Machine-learning estimates, not calculations

{"compound": "HfO2", "space_group": "P21/c", "system": "migration of interstitial Fe, monoclinic, charge +1", "method": "ML-r2SCAN", "migration barrier [eV]": 2.86}